ML-r²SCAN+rVV10 gives SrLaAgS3 in Cmcm a SOC-corrected cohesive energy of 4.96 eV per atom.